Estimates, from a fitted model

For each compound: ML-estimated Debye temperature [kelvins]; ML-estimated room-temperature thermal conductivity [W/(m K)]
Ce0.02Cr0.98Te1.6 (C2/m): 200 1.7
AgAs2Y: 280 18
RbDyHgTe3: 130 0.56
Ge0.97P0.03H4: 220 4.8
SmCo4Ni0.1Cu5.9 (I-42m): 320 25
CaNiS2 (P4/nmm): 360 2.9
AlN3: 720 20
Rh9Ge2: 360 15
Yb0.5Ce0.5Tl: 140 17
ErTi6CuSb4: 350 5.7
Bi2Se0.6S2.4: 190 0.77
LiSe: 260 1.6
Ti0.97Nb0.03: 390 18
AgCd2BiTe4: 160 0.57
Sr2AlFePO3: 420 3.1
NbSnRu: 290 4.4